1. BiSc₂VO₈ (100) surface (Cmmm, orthorhombic), from the bulk band edges: ML-DFT (r2SCAN) IP 7.37 eV
2. Ho₃Lu₂Mg₃Sc₂Pt₅ (R3̄m, rhombohedral): ML-DFT-PBEsol electrical resistivity at 300 K 76 micro-ohm cm
3. amorphous Ge31Ag18Te23In28: ML-r2SCAN+rVV10 (remark: a learned potential made the glass) ΔE_form 0.01 eV per atom
4. Li₅ZnAsS₆ (I4̄2m, tetragonal): ML-DFT (r2SCAN) effective mass of electrons 0.68 m_0
5. C₆H₉O₉P₃ (P1̄, triclinic): ML-hybrid DFT (HSE06) estimated energy gap 5.27 eV
6. Cd0.0625Zn0.9375O/In0.125Al0.875N on Al0.1875Ga0.8125N(0001): ML-HSE06 + SOC (remark: this method failed a lab check) valence band offset (Cd₀.₀₆₂₅Zn₀.₉₃₇₅O relative to In₀.₁₂₅Al₀.₈₇₅N) 0.60 eV
7. Ta3W5 (I4122), Ta and W on each other's sites, charge: 0: ML-DFT (r2SCAN) formation energy of a pair of neighbouring anti-site defects -0.06 eV
8. MgHfTi (Cmcm): ML-DFT (r2SCAN) modulus of elasticity in shear 43.3 GPa
9. HfZrFe2Br12 (P-31m), at 300 K: ML-r2SCAN+U+rVV10 κ_lat without phonon-isotope scattering 0.86 W/mK
10. Zr₂TiHfO₈ (P2₁, monoclinic): ML-DFT (r2SCAN) εs 30.5
11. Sr₃MoAs₄ (Pmn2₁, orthorhombic), antisite As on the Mo sublattice (AsMo), under the most favorable growth conditions for the defect: ML-r2SCAN with HSE06 band edges (remark: further charges may be stable) defect formation enthalpy with the Fermi energy at midgap 1.68 eV
12. Na3LaAc2Te6 (C2/m): ML-r2SCANh estimated energy gap 2.48 eV
13. LaSc3Ta3TiN6 (P4/mmm): ML-r2SCAN, quasi-harmonic to first order mean linear thermal expansion coefficient at room temperature from r2SCAN 6.6 ppm/°C
14. V₂Fe₂Co₂GeSb (P4̄m2, tetragonal): ML-DFT (r2SCAN) Drude plasma frequency 2.40 eV
15. amorphous Si₂₉.₁B₁₀.₂O₃₄.₆N₂₆.₁: ML-DFT (r2SCAN) (remark: a learned potential made the glass) static dielectric constant 5.22
16. Cd₅Ti₄Ge(BO₃)₁₀ (R3̄c, rhombohedral): ML-r2SCAN+rVV10 estimated energy gap 3.27 eV